Estimates, from a fitted model

Table. ML-estimated thermal conductivity [W/mK].
Pd0.27Ge0.73 | 18.7
CdMg₂Se₃ | 2.62
SrS3 | 1.80
NaLa₀.₂Lu₀.₈F₄ | 3.10
Ge₀.₆₆Sr₀.₃₄S | 1.22
Zn₄SiS₆ | 2.48
AlAsS3 | 1.86
Al₄InSi₃AgS₁₄ | 1.15
GaInTe₃ | 0.93
DyGe₂O₇Rb₃ | 1.54
Mg₀.₄Be₀.₆Se | 7.5
MgCl1.9Br0.1 | 3.15
Mg₀.₁₂Be₀.₀₃₆₈Zn₀.₈₄Cd₀.₀₀₃₂Se | 3.72
KPS₂ | 1.75
copper(I) fluoride (CuF) | 2.26
calcium nitride bromide (Ca₂NBr) | 3.72
BeRbP | 6.9
Fe0.8CoSbRu0.2 | 13.8
BaB₂Se₄ | 1.46
BaH₄MoO₆ | 1.42
La₀.₆Ce₀.₄Zn₀.₈Sb₂ | 4.15
Rb2CuS2 | 0.95
Yb₁.₉₆Ni₀.₀₄O₃ | 4.96
Fe₂YAl | 9.2
CrMg₆P₆ | 2.83
Sn₃Mg₂SrK₂₄Sb₁₄ | 0.62
TlSn7 | 25.7
NiSbAu | 30.4
NbTl₃Te₄ | 0.374
MnAg₂GeSe₄ (I-4, #82) | 0.53
CeCo4P12 | 13.2
Sn₂Ca₆NF (Fm-3m, #225) | 1.50